At the ML-r2SCAN+rVV10 level, rhombohedral CrNb₃Se₈ (R3m, #160) shows a formation energy of -0.88 eV per atom. According to ML-r2SCAN+rVV10, Cs2Dy10N3F10 (P1) has a bulk modulus of 54 GPa. According to ML-DFT (r2SCAN), monoclinic LaNiPtSn₂ (P2₁/m, #11) has a ħω_p of 4.29 eV. According to ML-DFT (r2SCAN), Ra7Cl2F12 (P-6) has an electronic part of the relative permittivity (εel) of 2.61. At the ML-DFT (r2SCAN) level, hexagonal La₃GaWO₆S₃ (P6₃/m, #176) shows a valence-band hole effective mass of 1.99 m_e. According to ML-DFT (r2SCAN), SnP2 (P3121) has a valence-band hole effective mass of 0.72 m_e. According to ML-hybrid DFT (HSE06), Cs3LiSn4O6 (F222) has a formation energy of -1.41 eV per atom. At the ML-r2SCAN+rVV10 level, BaSr3Mg2N3Cl3 (R3m) shows a valence-band hole effective mass of 7.1 m_e. According to ML-DFT (r2SCAN), the hexagonal Zr₅BS₃(11-20) surface (P6₃/mcm, #193) has an electron work function of 3.46 eV. According to ML-DFT (r2SCAN), the trigonal Sc₄ZrN₂(01-12) surface (P-3m1, #164) has an electron work function of 3.06 eV. According to ML-DFT (r2SCAN), orthorhombic SrCdO₂ (Pnma, #62) has a valence-band hole effective mass of 1.60 m_e. At the ML-r2SCAN+rVV10 with HSE06 band edges level, a film of RuAl(110) on YVO₄(100) shows an n-SBH of 0.41 eV. At the ML-r2SCAN with HSE06 band edges level, an oxygen self-interstitial (Oᵢ) in monoclinic Ac₃SbO₃ (C2/m, #12) (remark: further charges may be stable) shows a charge-state transition level (0/1-) referenced to the VBM of 0.11 eV. At the ML-HSE06, on the structure from r2SCANh level, tetragonal BeZnSi₂As₄ (I-4, #82) shows an ion-clamped dielectric constant from the HSE06 hybrid functional of 9.9. At the ML-hybrid DFT (HSE06) level, monoclinic CuSc₂GaO₆ (C2/m, #12) (remark: without LO-TO splitting) shows a maximum zone-center phonon frequency (no LO-TO splitting) of 700 1/cm. At the ML-DFT (r2SCAN) level, the (100) surface of MoReGa2 (P21) shows a surface energy of 1.69 J m⁻².